Estimates for ideal, clean interfaces

Crystal & Theory & Remark & Work of separation [J/m²] \\
\hline
film of hafnium carbide (100) (Fm$\bar{3}$m) on strontium telluride (100) (Fm$\bar{3}$m) & surrogate r²SCAN+rVV10 & this method failed a lab check: work of separation & 0.56 \\
film of bismuth oxyselenide (101) (I4/mmm) on tin monoxide (001) (P4/nmm) & surrogate r²SCAN+rVV10 & - & 0.33 \\